According to ML-r2SCAN+rVV10, Fm-3m SrCl2(111) on a Fm-3m NaCl(100) substrate, lattice match 2 (remark: this method failed a lab check) has a work of interfacial separation of 0.2 J/m².

At the ML-r2SCAN with HSE06 band edges level, a Ge antisite on the Se site in monoclinic Bi2Ge3Se6 in Cm, No. 8 (in the growth environment that most promotes this defect) (remark: further charges may be stable) shows an energy of defect formation with the Fermi level at the gap centre of 1.2 eV.

At the ML-r2SCAN+rVV10 level, cubic LiBa4BiTe3 in I23, No. 197 shows an elastic shear modulus of 17 GPa.

At the ML-r2SCAN+rVV10 level, C2/m Zn2V2O7(021) on an I4_1/amd Sn(110) substrate, lattice match 2 (remark: this method failed a lab check) shows a work of interfacial separation of 0.8 J/m².